# A fitted model's guesses for possibly hypothetical materials

With ML-r2SCAN+rVV10 with HSE06 band edges, we obtain for Zr at an interstitial site (Zr_i) in CsOH·3H2O (P2_1/c, monoclinic) (in the growth environment that most promotes this defect) (remark: further charges may be stable) a formation energy with Fermi level in mid gap of 4.26 eV.

Calculations on a Li atom occupying a Mg lattice site (LiMg) in MgZn2Te3 (Cc, monoclinic) (in the growth environment that most promotes this defect) with ML-r2SCAN+rVV10 with HSE06 band edges (remark: further charges may be stable) yield a formation energy with Fermi level in mid gap of -0.12 eV.